Wherever a method is named below, the value is a machine-learned estimate of what it would give, not a calculation or measurement. Some random noise has been added.

The ML-predicted HSE06 number for the E_bind (positive if bound) for neutral defects of S on C's site next to Sr on C's site in C (Fd-3m) is 3.8 eV.
If ML-predicted r2SCAN is used for ScZn12 on Si(111) with a single nitrogen interstitial at the interface (remark: an idealized interface), the resulting best-site segregation energy is -2.2 eV.
The short answer is that the ML-predicted r2SCAN bulk-to-interface segregation energy for an extra boron atom between lattice sites at the boundary between Si(100) and a film of Ni2In3 (remark: an idealized interface) is -3.0 eV.
With exchange and correlation described by ML-predicted r2SCAN, the segregation energy for an extra cobalt atom between lattice sites at the junction of PdGa (relaxed from COD 8103055) and Si(100) (remark: an idealized interface) is -1.92 eV.
As for an interstitial gold atom at the junction of Rh (fcc) and Si(100) (remark: an idealized interface), the dopant segregation energy (best interface site relative to the semiconductor interior, negative if the interface is preferred) with ML-predicted r2SCAN comes out at -1.88 eV.
Applied to As on Te's site next to Mn on Cd's site in zinc-blende CdTe (F-43m), ML-predicted HSE06 gives the association energy (neutral defects, energy released on pairing) as 1.69 eV.
The predicted impurity-modified work of separation for the Ba(110)/Ta2C(01-11) stack with chlorine at a coverage of 2.00 ML between the layers (remark: not checked against measurements), using ML-predicted r2SCAN, is 0.4 J/m2.
Entry for the Cu(111)/WO3(010) interface with 0.15 ML of boron (remark: this method failed a lab check: a work of adhesion's change between two substrates): ML-predicted r2SCAN+rVV10 work of adhesion (energy per area to part the interface into relaxed surfaces, leaving the impurity where the energy is lower) = 0.79 J/m2.
With ML-predicted r2SCAN, the relaxed film-substrate work of separation for the In(101)-on-BaF2(111) interface carrying oxygen impurities at 1.2e15 cm⁻² (remark: not checked against measurements) is 0.6 J/m2.
In the case of Sb substituting for O complexed with Pd substituting for Al (Sb(O)–Pd(Al)) in rhombohedral lanthanum aluminium oxide (R-3c), the binding energy Eb (energy cost of separating the pair) for neutral defects from ML-predicted HSE06 is 1.78 eV.
Our ML-predicted r2SCAN+rVV10 estimate of the separation energy per unit area (after relaxation, impurity kept on the side that minimizes the energy) for the Cu(001)/V2O5(001) junction incorporating 7.3e14 titanium atoms per square centimetre (remark: this method failed a lab check: a work of adhesion's change between two substrates) is 1.83 J/m2.
Note that the ML-predicted r2SCAN film-substrate work of separation (including relaxation, with the impurity remaining on the surface where it is more stable) for the Ti(0001)/VSi-terminated V3Si(001) interface after the addition of 3.7 chlorine atoms per square nanometre (remark: not checked against measurements) is 2.06 J/m2.
Within the ML-predicted HSE06 approximation, the attachment energy (one extra neutral interstitial joining a neutral cluster, positive if bound) for a vacant site bordered by three Ge in substitutional positions in diamond cubic Si (Fd-3m) with the zinc interstitial attached takes the value 4.9 eV.
Evaluating the binding energy (positive if they attract) (between neutral defects) for interstitial Na next to interstitial Pt in wurtzite AlN (P63mc) with ML-predicted HSE06 gives 2.5 eV.
When the (Fe<sub>i</sub>–N<sub>i</sub>) defect complex in hexagonal BN is treated with ML-predicted HSE06, the pairing energy (neutral pair from neutral constituents, positive = bound) is about 3.2 eV.
Method: ML-predicted HSE06; property: association energy (neutral pair from neutral constituents, positive = bound); structure: the Sr_Ge-In_Ge associate in diamond-cubic germanium (No. 227); value: 0.3 eV.
Going by ML-predicted HSE06, the attachment energy (one extra neutral interstitial joining a neutral cluster, positive if bound) for one zirconium atom in an interstitial position trapped by the P4V cluster in diamond-cubic germanium (Fd-3m, #227) should be 2.6 eV.
